| crystal | method | remark | formation energy [eV atom⁻¹] |
|---|---|---|---|
| a-Ge0.73Ta0.27O2.13 | ML-r²SCAN | a learned potential made the glass | -2.36 |
| a-Si0.84Sc0.16O1.92 | ML-r²SCAN | a learned potential made the glass | -3.01 |
| amorphous Ge36Si11As4S24Te25 | ML-r²SCAN+D3 | a learned potential made the glass | -0.09 |
| a-Si0.8Al0.15Ti0.05O1.93 | ML-r²SCAN | a learned potential made the glass | -2.94 |
| amorphous tantalum silicon oxynitride (Si/(Ta+Si) = 0.4, N/(N+O) = 0.37) | ML-r²SCAN | a learned potential made the glass | -2.13 |
| a-Si0.52Y0.31Ta0.17O1.93 | ML-r²SCAN | a learned potential made the glass | -3.19 |
| amorphous silicon aluminum scandium oxynitride (Al/(Si+Al+Sc) = 0.24, Sc/(Si+Al+Sc) = 0.15, N/(N+O) = 0.23) | ML-r²SCAN | a learned potential made the glass | -2.58 |
| amorphous Sb91Mg9 oxynitride with 36% N | ML-r²SCAN | a learned potential made the glass | -1.18 |
| a-S0.83Si0.14Ge0.03 | ML-r²SCAN+D3 | a learned potential made the glass | -0.25 |
| a-Mg0.51Al0.27Ta0.14Si0.08O1.42 | ML-r²SCAN | a learned potential made the glass | -2.97 |
| a-Si0.55Y0.27Al0.18O1.78 | ML-r²SCAN | a learned potential made the glass | -3.20 |
| a-Se0.67Ge0.2Sb0.11Te0.02 | ML-r²SCAN+D3 | a learned potential made the glass | -0.15 |